Crystal & Space group & Method & Electronic permittivity \\
\hline
orthorhombic EuBr$_{2}$ & Pnma, No. 62 & ML-r2SCAN+rVV10 and HSE06 & 3.6 \\
CaPdSeO6 & P312 & ML-HSE06 & 4.5 \\
tetragonal CaLaFeO$_{4}$ & I4mm, No. 107 & ML-r2SCAN+U and HSE06 & 4.5 \\
monoclinic Ca$_{8}$As$_{2}$S$_{5}$ & C2/m, No. 12 & ML-HSE06 & 5.4 \\